ML estimates for real and hypothetical materials (not first-principles results):

ML-r2SCAN meta-GGA predicts that V3MoRu2 (space group P4/mmm) has a lattice vibrational free energy at 100 K of 36 meV atom⁻¹.